Machine-learning estimates, not calculations

{"compound": "4H-SiC", "system": "Pd_Si-N_Si", "method": "ML-predicted HSE06", "remark": "shallow levels aren't counted", "ε(0/+) − E_v [eV]": 0.65}
{"compound": "monoclinic HfO2", "system": "Te_O-Lu_Hf", "method": "ML-HSE06", "remark": "shallow levels aren't counted", "E_c − ε(+/3+) [eV]": 4.13}
{"compound": "beta-Ga2O3", "space_group": "C2/m", "system": "Si on Ga's site next to interstitial Ni", "method": "ML-HSE06", "remark": "shallow levels aren't counted", "ε(2+/3+) − E_v [eV]": 2.18}
{"compound": "Si-I", "system": "Si_i-Pt_Si", "method": "surrogate HSE06", "remark": "shallow levels aren't counted", "acceptor ionization energy (-/0) [eV]": 0.93}